Formula; Space group; Method; Predicted band gap [eV]
CsVMoO₆; Cc, monoclinic; ML-DFT-r2SCAN; 2.69